Calculated results with some random noise added

A complex of a single Al atom replacing Si and substitutional Cl on the C site at nearest-neighbour separation in 4H-SiC was studied in approximate HSE06, where its binding energy when E_F lies at mid-gap equals 1.97 eV.